| Formula | Functional | Interfacial energy σ [J/m²] |
|---|---|---|
| Mo3Ga on 4H-SiC(0001) | ML-r²SCAN | 2.18 |
| NbAu2/InAlAs2(110) | ML-r²SCAN | 1.01 |
| Nb3Te4/ZnO(0001) | ML-r²SCAN | -0.14 |
| NbRh3/ZnSe(001) | ML-r²SCAN | 1.09 |